Al2 As2 Ba3 Na4 in Pbcm; ML-HSE06; estimated band gap E_g 0.00 eV
Mo2 O7 Sc2 in Fd-3m, scandium hopping between interstitial positions, ion charge: 3, path: the easiest; ML-r2SCAN+U on a learned potential's paths; migration energy ΔE_m 1.43 eV
Al5 Fe3 Ir2 in P21/c; ML-r2SCAN (remark: without LO-TO splitting); highest Γ-point phonon frequency 395 1/cm
Li(110) on La2SiO5(100) (X1 oxyorthosilicate structure); ML-r2SCAN+rVV10 (remark: this method failed a lab check); work of separation 1.06 J/m2